Approximate values: calculated results with some random noise added.

Question: For the Rh(Zn) alloy at 450 K, what is the Gibbs energy of GB segregation in approximate r2SCAN meta-GGA? Answer: -0.34 eV.
Going by approximate r2SCAN meta-GGA, the Gibbs energy of GB segregation for K in Al at 850 K should be about -1.6 eV.
The approximate r2SCAN meta-GGA result for the Gibbs energy of GB segregation of the W(Cu) alloy at 450 K is about -1.17 eV.
Applied to the W(Ge) alloy at 400 K, approximate r2SCAN meta-GGA gives the Gibbs energy of GB segregation as about -1.42 eV.
Note on the Cu(N) alloy at 500 K: Gibbs energy of GB segregation with approximate r2SCAN meta-GGA is -0.7 eV.
In approximate r2SCAN meta-GGA, the Gibbs energy of GB segregation associated with the Ru(Br) alloy at 500 K is about -1.76 eV.
The Gibbs energy of GB segregation for the Co(B) alloy at 700 K, according to approximate r2SCAN meta-GGA, is -2.24 eV.
